Output of a DFT surrogate for known or invented materials (not first-principles results)

NaHf2TaF11 [C2/m]
functional: ML-HSE
double refraction: 0.04

tetragonal La9N19Si6Y2 [P4bm]
functional: ML-r²SCAN shifted to the HSE06 gap
n(E ⊥ c) at 589 nm: 2.6

orthorhombic Si6TiV2 [P2_12_12_1]
functional: ML-r²SCAN+U shifted to the HSE06 gap
lowest photon energy with direct absorption coefficient α_dir ≥ 10 μm⁻¹: 1.4 eV

rhombohedral I3Lu [R-3]
functional: ML-r²SCAN+rVV10 shifted to the HSE06 gap
lowest photon energy with direct absorption coefficient α_dir ≥ 1 μm⁻¹: 4.3 eV

orthorhombic FeSb2 [Pnnm], T = 300 K
functional: ML-r²SCAN
lattice thermal conductivity of a polycrystal with 100 nm grains: 9 W/(m·K)

rhombohedral Gd4Si6Ti3V3 [R-3m]
functional: ML-r²SCAN
Ranganathan–Ostoja-Starzewski anisotropy index: 0.4

cubic Ni2SbTi [F-43m]
functional: ML-r²SCAN
longitudinal acoustic velocity: 5.2 km s⁻¹

orthorhombic Ga6Hf5 [Cmmm]
functional: ML-r²SCAN
K/G: 1.7